Surrogate-model predictions

hexagonal TaSi2(10-11)/hexagonal ScTe(10-13) by ML-estimated r²SCAN+rVV10 -> ideal work of separation (W_sep) 2.2 J m⁻²
orthorhombic NbB(111)/orthorhombic CaSO4(001) by ML-estimated r²SCAN+rVV10 (remark: this method failed a lab check: work of separation) -> ideal work of separation (W_sep) 0.8 J m⁻²
antifluorite Rh2P(110)/tetragonal CuInS2(110) by ML-estimated r²SCAN+rVV10 (remark: this method failed a lab check: work of separation) -> ideal work of separation (W_sep) 1.8 J m⁻²
Cu3Au(111) coating on PdCoO2(01−12) by ML-estimated r²SCAN+rVV10 (remark: this method has passed no lab check, and failed one on pairs that react) -> separation work 2 J m⁻²
P-62m Pd2Si(10-10) on P63/mmc Tb(0001) by ML-estimated r²SCAN+rVV10 -> ideal work of separation (W_sep) 3.8 J m⁻²
Sb(0001) coating on NbC(110) by ML-estimated r²SCAN+rVV10 (remark: this method has passed no lab check, and failed one on pairs that react) -> separation work 1.4 J m⁻²
cubic V3Si(111)/cubic BP(111)B by ML-estimated r²SCAN+rVV10 (remark: this method failed a lab check: work of separation) -> ideal work of separation (W_sep) 3.8 J m⁻²
cubic Yb(100)/fcc Pt(111) by ML-estimated r²SCAN+rVV10 -> ideal work of separation (W_sep) 4 J m⁻²
orthorhombic PdSi(011)/tetragonal MoO2(101) by ML-estimated r²SCAN+rVV10 -> ideal work of separation (W_sep) 1.9 J m⁻²
CsCl-type ThTe(110)/tetragonal ZnSnP2(110) by ML-estimated r²SCAN+rVV10 (remark: this method failed a lab check: work of separation) -> ideal work of separation (W_sep) 1.8 J m⁻²
P63/mmc Co(10-10) on Cmcm InI(111) by ML-estimated r²SCAN+rVV10 (remark: this method failed a lab check: work of separation) -> ideal work of separation (W_sep) 1.3 J m⁻²
Ir(111) coating on N-terminated tungsten carbide-type TaN(0001) by ML-estimated r²SCAN+rVV10 (remark: this method has passed no lab check, and failed one on pairs that react) -> separation work 2.5 J m⁻²
tetragonal CuAl2(110)/L21 Co2MnSn(111) by ML-estimated r²SCAN+rVV10 -> ideal work of separation (W_sep) 4 J m⁻²
Pca21 HfO2(100) on I-42m NiSi3P4(100) by ML-estimated r²SCAN+rVV10 -> ideal work of separation (W_sep) 1.2 J m⁻²
anti-ThCr2Si2-type Gd2BiO2(101)/1T-PtTe2(0001) by ML-estimated r²SCAN+rVV10 -> ideal work of separation (W_sep) 0.8 J m⁻²
Ba(110) coating on LiNbO3(11−20) by ML-estimated r²SCAN+rVV10 (remark: this method failed a lab check: a work of adhesion's change between two substrates) -> separation work 1.5 J m⁻²
hexagonal Ta5N6(0001)/hexagonal Nb5N6(0001) by ML-estimated r²SCAN+rVV10 -> ideal work of separation (W_sep) 5.5 J m⁻²
Ta(110) coating on MoB(112) by ML-estimated r²SCAN+rVV10 (remark: this method has passed no lab check, and failed one on pairs that react) -> separation work 5.1 J m⁻²
Pbca ZnSb(100) on P-43m Cu3VSe4(100) by ML-estimated r²SCAN+rVV10 -> ideal work of separation (W_sep) 0.6 J m⁻²
orthorhombic SiSe2(010)/cubic SrZrO3(110) by ML-estimated r²SCAN+rVV10 -> ideal work of separation (W_sep) 0.4 J m⁻²
orthorhombic LiC(011)/triclinic Te3SeO8(001) by ML-estimated r²SCAN+rVV10 -> ideal work of separation (W_sep) 0.4 J m⁻²
cubic KCl(110)/orthorhombic SnS(100) by ML-estimated r²SCAN+rVV10 -> ideal work of separation (W_sep) 0.3 J m⁻²
tetragonal MnGa(001)/cubic PbTiO3(100) by ML-estimated r²SCAN+rVV10 (remark: this method failed a lab check: work of separation) -> ideal work of separation (W_sep) 2.5 J m⁻²
Pmn21 WTe2(001) on I4/mmm WSi2(101) by ML-estimated r²SCAN+rVV10 -> ideal work of separation (W_sep) 0.5 J m⁻²